Estimated by a model fitted to DFT

crystal & case & method & remark & E(+4/+2) − E_VBM [eV] \\
\hline
ferroelectric orthorhombic HfO2 & La occupying one Hf site and a single As atom replacing O on neighbouring sites & ML-estimated HSE06 & shallow levels aren't counted & 1.85 \\